HfNbZn in #38, (115) face
functional: ML-r²SCAN
ΔE_F* (r2SCAN): -2.7 eV